orthorhombic Fr3P6H5Ru3Pt (#31) | ML-r2SCAN+rVV10 | effective mass of a hole (m*_h): 1.45 m_e
hexagonal CoRu3(10-11) (#194) | ML-r2SCAN | WF: 4.69 eV